To the reader: each result here is what a machine-learned model estimates the named functional would give, not a calculation or measurement. Some random noise has been added.

What does ML-HSE06 give for the neutral-pair binding energy (positive when the pair is more stable than its separate neutral parts) of a single Li interstitial as a nearest neighbour of the Be-on-Si substitution in SiGe? 1.50 eV.
The short answer is that the ML-HSE06 association energy (energy released on pairing, with all species neutral) for a defect pair in rhombohedral LaAlO3 with P on the La sublattice next to a vacancy left by a missing Al atom is about 5.32 eV.
Question: For tetragonal SrTiO3 with a single Sc atom replacing Ti sitting right next to the Au-on-Ti substitution, what is the pair stabilization energy (energy saved by combining two neutral defects into a neutral complex) in ML-HSE06? Answer: 0.2 eV.
Using ML-r2SCAN, we find that the energy of segregation (dopant at the optimal interface site minus dopant in the semiconductor) for the CoSi/SiGe(001) heterointerface hosting the As-on-Si substitution (remark: an idealized interface) is -0.9 eV.
At the ML-r2SCAN+rVV10 level, the relaxed work of separation (cost per unit area of detaching the film, with the impurity on the more favourable face) for the Sn(100)/rock salt-type ZrN(001) stack with a sheet density of 8.6e14 H atoms per cm² between the layers (remark: this method has passed no lab check, and failed one on pairs that react) is 1.11 J/m².
Based on ML-HSE06, the neutral complex binding energy for an interstitial C atom immediately neighbouring an extra vanadium atom between lattice sites in silicon is estimated at about 1.71 eV.
Note on the first-neighbour pair formed by one Zr atom in place of a host Ge atom and an extra Al atom between lattice sites in Ge: pair dissociation energy (energy needed to split the neutral pair into isolated neutral defects) with ML-HSE06 is 3.2 eV.
Property: pairwise binding energy; system: substitutional P on the Se site next to P substituting for W in monolayer WSe2 (remark: all defects neutral); ML-HSE06 value: 1.1 eV.
